{"compound": "MoPt2Sn2Si", "space_group": "Pmc21, #26", "method": "ML-DFT (r2SCAN)", "interband contribution to ε_2 at 3 eV": 16.9}
{"compound": "BaRh2Cu3", "space_group": "Cmcm, #63", "method": "ML-DFT (r2SCAN)", "interband contribution to ε_2 at 3 eV": 10.9}
{"compound": "Ba3Pd4As4", "space_group": "Pmmm, #47", "method": "ML-r²SCAN+rVV10", "interband contribution to ε_2 at 3 eV": 8.5}
{"compound": "Sc3MoC3", "space_group": "Cmcm, #63", "method": "ML-DFT (r2SCAN)", "interband contribution to ε_2 at 3 eV": 10.3}
{"compound": "Sc6SnAs2S3", "space_group": "C2/m, #12", "method": "ML-DFT (r2SCAN)", "interband contribution to ε_2 at 3 eV": 9.0}
{"compound": "Sc4Rh2CuAu", "space_group": "R-3m, #166", "method": "ML-DFT (r2SCAN)", "interband contribution to ε_2 at 3 eV": 7.71}
{"compound": "SrY2Ti3Sb4As2", "space_group": "Amm2, #38", "method": "ML-r²SCAN+rVV10", "interband contribution to ε_2 at 3 eV": 13.4}
{"compound": "NaSr5Mn9Ag2Au4", "space_group": "P4mm, #99", "method": "ML-DFT (r2SCAN)", "interband contribution to ε_2 at 3 eV": 7.51}
{"compound": "Ti2TmSe6", "space_group": "C2/m, #12", "method": "ML-r²SCAN+rVV10", "interband contribution to ε_2 at 3 eV": 4.88}
{"compound": "Sr2Ca6YGa23Pd3", "space_group": "I4/mmm, #139", "method": "ML-DFT (r2SCAN)", "interband contribution to ε_2 at 3 eV": 15.0}
{"compound": "Ba3AgIn", "space_group": "C2/m", "method": "ML-DFT (r2SCAN)", "interband contribution to ε_2 at 3 eV": 5.97}
{"compound": "Ir10Ru5Au3", "space_group": "P-31m, #162", "method": "ML-DFT (r2SCAN)", "interband contribution to ε_2 at 3 eV": 18.1}
{"compound": "Sm2Ni3B6", "space_group": "Cmmm, #65", "method": "ML-DFT (r2SCAN)", "interband contribution to ε_2 at 3 eV": 10.5}
{"compound": "Hf2TiZn3", "space_group": "P4/mmm, #123", "method": "ML-DFT (r2SCAN)", "interband contribution to ε_2 at 3 eV": 14.3}
{"compound": "Y3AlGa2Si3", "space_group": "P21/m, #11", "method": "ML-DFT (r2SCAN)", "interband contribution to ε_2 at 3 eV": 17.8}
{"compound": "FeRu4Sn3", "space_group": "I4/mmm, #139", "method": "ML-DFT (r2SCAN)", "interband contribution to ε_2 at 3 eV": 16.7}